Values estimated by a neural network for materials that may not exist

1. tetragonal Ca<sub>3</sub>YO<sub>3</sub>N in #121: ML-r2SCAN meta-GGA static dielectric constant κ 20.9
2. orthorhombic CsDyMgSe<sub>3</sub> in #63, O on the Se site: an ML model of the study of a defect (r2SCAN, against HSE06's band edges) (remark: further charges may be stable) ΔE<sub>f</sub> of the defect at midgap under optimal growth conditions for its formation 1.04 eV
3. MoO(SO4) in P-1: ML-r2SCAN+U elastic shear modulus 45.5 GPa
4. Be7Cu8NiO16 in P32: ML-r2SCAN+U elastic shear modulus 73 GPa
5. monoclinic Mg<sub>6</sub>TeSe<sub>3</sub>S<sub>2</sub> in #4: ML-r2SCAN and r2SCAN+rVV10 static dielectric constant κ 6.8
6. Pt3Zn on Ga2AsSb(110): ML-r2SCAN with HSE06 band edges (remark: this method failed a lab check) φ<sub>Bn</sub> 0.20 eV
7. Sc2HfO5 in Cmc21, interstitial F: an ML model of the study of a defect (r2SCAN, against HSE06's band edges) (remark: further charges may be stable) ΔE<sub>f</sub> of the defect at midgap under optimal growth conditions for its formation 0.20 eV
8. InAs/In<sub>0.125</sub>Al<sub>0.875</sub>As heterojunction, pseudomorphic on Si<sub>0.03125</sub>Ge<sub>0.96875</sub>(001): ML-HSE06 + spin-orbit coupling (remark: this method failed a lab check) conduction band offset (In<sub>0.125</sub>Al<sub>0.875</sub>As relative to InAs) 0.81 eV
9. a-Si<sub>7</sub>As<sub>27</sub>Sb<sub>10</sub>Te<sub>10</sub>Se<sub>46</sub> (at.%): ML-r2SCAN+D3 (remark: a learned potential made the glass) estimated energy gap excluding band tails 1.59 eV
10. crystalline RuTi gate electrode on a-Al<sub>2</sub>O<sub>3</sub>, with 2 O/nm² at the interface: ML-r2SCAN meta-GGA (remark: a learned potential made the glass; this method failed a lab check) effective work function of the metal on the dielectric 4.12 eV
11. monolayer GeS on PdBi2: ML-r2SCAN+rVV10 work of adhesion W<sub>adh</sub> for rigid separation 0.40 J m-2
12. film of Ti<sub>2</sub>O(10-10) on SrS(100): ML-r2SCAN+rVV10 with HSE06 band edges (remark: this method failed a lab check) φ<sub>Bn</sub> 0.24 eV